Estimates, from a fitted model

# ML-estimated C_44 [GPa]
ScI3 = 7.1
Ni0.6Rh1.4 = 152
TbH2Br0.25Cl0.75 = 19.2
MnNiFe2 = 132
TmNi2Si2C = 75
Ge2Rh = 55
Al0.02In0.98 = 6.0
Na4Cl2O = 17.1
Lu0.4Tm0.6SbO4 = 60
Mn0.92Sn3.08 = 27.8
LiTlO2 = 38.2
Tl3Ga2Fe6Au6 = 34.5
Tl3PS3 = 7.7
LaRhSn5 = 33.1
RbGaSe2 = 11.1
NbGa = 85
Yb6SmVO13 = 69
Ag0.97Au0.03 = 46.2
Nd2SeS2 = 36.9
Fe0.9Ni0.1 = 110
Bi0.8Mg0.2 = 10.0
Si0.96Ge0.04 = 72
Mn3As = 45.3
Ta0.12W0.88 = 142
ReTe2 (P63/mmc) = 20.7
TaB1.92O0.05 = 234
KSrF3 = 17.0
Gd2CdFe2O7 (I4/mmm) = 66
Pb0.99Mn0.01O2H2 = 12.9
CoAg2F6 = 11.3
K7Mn4Pb2Cl19 = 11.1
Ti0.95Nb0.05CoSb = 76